According to ML-HSE06, an O monovacancy in O$_{6}$SnTiZr (P4$_{2}$nm, no. 102) (remark: further charges may be stable) has an E(+1/0) - E$_{VBM}$ of 3.12 eV.
At the ML-r2SCAN with HSE06 band edges level, Cl at the O position in M-O$_{4}$TaTb (remark: further charges may be stable; 4f levels left out) shows an E(+1/0) - E$_{VBM}$ of 4.32 eV.
At the ML-r2SCAN+rVV10 with HSE06 band edges level, Se on Pb's site in Cs2PbSe3 (P-1) (remark: further charges may be stable) shows an E(+1/0) - E$_{VBM}$ of 0.48 eV.
At the ML-HSE06 level, Gd on Ag's site in KAg5Te3 (P42/mnm) (remark: further charges may be stable; 4f levels left out) shows an E(+1/0) - E$_{VBM}$ of 0.43 eV.
According to ML-HSE06, I at the Te position in Cu$_{3}$NbTe$_{4}$ (P$\bar{4}$3m, no. 215) (remark: further charges may be stable) has an E(+1/0) - E$_{VBM}$ of 1.06 eV.
According to ML-r2SCAN+rVV10 with HSE06 band edges, O at the As position in As$_{2}$Cd (I4$_{1}$22, no. 98) (remark: further charges may be stable) has an E(+1/0) - E$_{VBM}$ of 0.90 eV.
At the ML-HSE06 level, F at the S position in Ba$_{2}$S$_{4}$Ti (Pnma, no. 62) (remark: further charges may be stable) shows an E(+1/0) - E$_{VBM}$ of 2.38 eV.
At the ML-r2SCAN+rVV10 with HSE06 band edges level, F at the Te position in Sc$_{2}$SnTe$_{4}$ (C2/m, no. 12) (remark: further charges may be stable) shows an E(+1/0) - E$_{VBM}$ of 0.55 eV.